Estimated by a model fitted to DFT

We ran ML-estimated r2SCAN+rVV10 on MoC(101̄1) covered by PtSi(101) and found that its work of separation is 3.16 J/m².

We ran ML-estimated r2SCAN+rVV10 on c-BN(100) covered by NiSb(101̄0) (remark: this method failed a lab check: work of separation) and found that its work of separation is 0.8 J/m².

When CuSe₂(010) covered by Pd(100) is calculated with ML-estimated r2SCAN+rVV10, the work of separation is 2.17 J/m².

We ran ML-estimated r2SCAN+rVV10 on BeAl₂O₄(100) covered by ThCl₄(101) and found that its work of separation is 0.9 J/m².

When Cu₃Sn(021) covered by Ho(101̄1) is calculated with ML-estimated r2SCAN+rVV10, the work of separation is 2.73 J/m².

When Ru₇B₃(0001) covered by hexagonal La(0001) is calculated with ML-estimated r2SCAN+rVV10, the work of separation is 4.3 J/m².

When BaSe(100) covered by NbIr(100) is calculated with ML-estimated r2SCAN+rVV10 (remark: this method failed a lab check: work of separation), the work of separation is 1.51 J/m².

We ran ML-estimated r2SCAN+rVV10 on Sn(100) on thortveitite-structured Y₂Si₂O₇(110) (remark: this method failed a lab check: a work of adhesion's change between two substrates) and found that its work of separation is 0.48 J/m².

When Pt(111) on LaPO4(001) (monazite structure) is calculated with ML-estimated r2SCAN+rVV10 (remark: this method failed a lab check: a work of adhesion's change between two substrates), the work of separation is 0.87 J/m².

When ZnF₂(100) covered by KLaO₂(101̄4) is calculated with ML-estimated r2SCAN+rVV10, the work of separation is 0.66 J/m².

We ran ML-estimated r2SCAN+rVV10 on CuAu(101) on rock salt-structured TiN(001) (remark: this method has passed no lab check, and failed one on pairs that react) and found that its work of separation is 1.63 J/m².

When Cmcm Hf3AlN(001) on Pm-3m YZn(111) is calculated with ML-estimated r2SCAN+rVV10, the work of separation is 2.7 J/m².

When PbO(100) covered by Zr(101̄0) is calculated with ML-estimated r2SCAN+rVV10 (remark: this method failed a lab check: work of separation), the work of separation is 1.53 J/m².

We ran ML-estimated r2SCAN+rVV10 on RuGa₂(010) covered by TaB(111) (remark: this method failed a lab check: work of separation) and found that its work of separation is 3.44 J/m².

We ran ML-estimated r2SCAN+rVV10 on cubic PbTiO₃(110) covered by TaRu(111) (remark: this method failed a lab check: work of separation) and found that its work of separation is 3.03 J/m².

When Cu₂ZnSiS₄(010) covered by Co₂MnGe(111) is calculated with ML-estimated r2SCAN+rVV10 (remark: this method failed a lab check: work of separation), the work of separation is 1.65 J/m².

When Li₂Te(111) covered by TiAl(110) is calculated with ML-estimated r2SCAN+rVV10 (remark: this method failed a lab check: work of separation), the work of separation is 0.8 J/m².

We ran ML-estimated r2SCAN+rVV10 on Na₂Te(110) covered by ZrNi₃(101̄0) (remark: this method failed a lab check: work of separation) and found that its work of separation is 1.23 J/m².

When P42/nmc Nb4O5(201) on Pm-3n V3Si(111) is calculated with ML-estimated r2SCAN+rVV10, the work of separation is 3.28 J/m².

When AlInN₂(010) [wurtzite (10-10)] covered by KCuO₂(010) is calculated with ML-estimated r2SCAN+rVV10, the work of separation is 0.53 J/m².

We ran ML-estimated r2SCAN+rVV10 on ZrSi(001) covered by Ta(110) and found that its work of separation is 3.63 J/m².

When tetragonal HfO₂(001) covered by TmAu(111) is calculated with ML-estimated r2SCAN+rVV10 (remark: this method failed a lab check: work of separation), the work of separation is 1.77 J/m².

When Ag₃PO₄(100) covered by AcOBr(001) is calculated with ML-estimated r2SCAN+rVV10, the work of separation is 0.8 J/m².

When Pm-3m SrTl(110) on P4/mmm CuAu(110) is calculated with ML-estimated r2SCAN+rVV10, the work of separation is 2.11 J/m².

When SrO(100) covered by Hf₃AlN(021) is calculated with ML-estimated r2SCAN+rVV10 (remark: this method failed a lab check: work of separation), the work of separation is 1.15 J/m².

When Zr₃Te(100) covered by NdPt₂(100) is calculated with ML-estimated r2SCAN+rVV10, the work of separation is 3.48 J/m².

We ran ML-estimated r2SCAN+rVV10 on Os(0001) on rock salt-structured VC(110) (remark: this method has passed no lab check, and failed one on pairs that react) and found that its work of separation is 5.44 J/m².

When RuP₂(101) covered by Al(100) is calculated with ML-estimated r2SCAN+rVV10 (remark: this method failed a lab check: work of separation), the work of separation is 2.41 J/m².

When LaGa₂(0001) covered by Nb(110) is calculated with ML-estimated r2SCAN+rVV10, the work of separation is 3.4 J/m².

We ran ML-estimated r2SCAN+rVV10 on Pt3Sn(111) on PbF2(111) (fluorite structure) (remark: this method failed a lab check: a work of adhesion's change between two substrates) and found that its work of separation is 0.73 J/m².

We ran ML-estimated r2SCAN+rVV10 on AlP(110) covered by hexagonal La(0001) (remark: this method failed a lab check: work of separation) and found that its work of separation is 1.87 J/m².

When P63/mmc Zr3Al3C5(0001) on I41/amd Mo2N(001) is calculated with ML-estimated r2SCAN+rVV10, the work of separation is 3 J/m².